Predictions of a model fitted to DFT for real and hypothetical materials (not simulated directly):

* NaBiNiWO₆ [P2₁], neutral vacancy on the Na sublattice, Na-rich growth conditions: ML-r2SCAN meta-GGA formation energy 4.27 eV
* CaThZr2Nb3N8 [R3m], neutral N vacancy, N-rich: ML-r2SCAN meta-GGA formation energy 2.47 eV